Estimates, from a fitted model

# ML-estimated energy gap [eV]; ML-estimated hardness [GPa]
BaSc4S7: 1.93 3.9
BaZn1.84Cd0.16As2: 0.39 2.6
Te0.7Se1.3Os: 0.81 7.7
NdTl2As2S7: 1.92 1.0
LiCdAs: 0.60 2.7
MgCa3PdO6: 2.42 8
Dy2HgS4: 1.94 2.5
Zn0.2Mg0.8Ga2O4 (Fd-3m): 5.22 13
Zn4.83GaSn0.17O7: 3.09 6.2
Ba2Cd0.03Mg0.97P2: 1.36 3.0
YBiTeSeO: 0.32 2.1
RbLaScS3: 2.41 3.0
Ca0.32Zn0.68O (P63mc): 3.84 4.5
S4O3 (I41/amd): 3.05 1.5
Tb0.4Eu1.6O3: 3.79 7.9
Ag5P(Se2Br)2: 2.09 0.9